Estimates, from a fitted model

ML-estimated transverse velocity [km·s⁻¹]
F3Ge: 2.02
Bi₄Ni₂Be: 1.39
Pnma CoH5TeClO5: 2.17
Gd₀.₃Dy₀.₇: 1.71
SmKSe₂: 2.19
InCs₃As₂: 1.26
MgEu₂Sb₂: 2.08
Ni₁₂Eu₂As₇: 2.47